Estimates, from a fitted model

For each compound: ML-estimated energy of formation [eV atom⁻¹]; ML-estimated highest Raman-active frequency [wavenumbers]
CuH2C | 0.07 2883
Au4HLaO18V4 | -1.7 1188
BrCsS2Te | -0.73 394
S3Tl2 | -0.24 386
Au4Sc15 | -0.47 247
LuO3Sm (P63cm) | -3.9 617
AgAl5Te8 (P-42m) | -0.56 359
DyNiSn2 | -0.63 220
LuDy | -0.09 125
AlTc (Pm-3m) | -0.44 312
CsLaF4 | -4.0 363
In2Zr3 | -0.43 241
HSrN | -0.76 3263
MnNi2P | -0.52 372
Eu3Mg5Si4 | -0.50 314
BrCl3Li3O13Rb3 | -1.0 1058
CaFe3Nd3O10 | -2.9 666
Eu4Hg3 | -0.52 104
BrCe3O8Si2 (C2/c) | -3.5 945
Br4CdRb2 (P4/mmm) | -1.7 174
AuFe2 | 0.08 249
RbHfFe3F14 | -3.0 702
CsO2Yb | -2.9 508
FeGa2NbS7 | -0.9 465
Al3Ca6Fe2N9 | -1.2 817
Au2ErGeSi | -0.51 362
ZrV2CdO8 | -2.6 930
BiCd | 0.01 110
I3PtRb | -0.78 186
ErF7Rh2Se | -2.4 569
Cl9ScY2 | -2.5 345
FePtZr2 | -0.64 232